Surrogate-model predictions

wurtzite GaN, Fe_Ga-Mn_i pair / ML-HSE06 / binding energy for all-neutral constituents: 1.09 eV
hexagonal La2O3, sulfur on the oxygen site beside lithium replacing a lanthanum atom / ML-estimated HSE06 / neutral complex dissociation energy: 3.41 eV
2H-WSe2, fluorine atom at an interstitial site next to a potassium interstitial / ML-HSE06 / binding energy when E_F lies at the valence band's top: 0.55 eV
h-BN (P63/mmc), Na on the B site beside B substituting for N / surrogate HSE06 / binding energy (positive if they attract) (B_N(+1) + Na_B(0) + 2 h⁺ → B_N–Na_B(+3)): 6.46 eV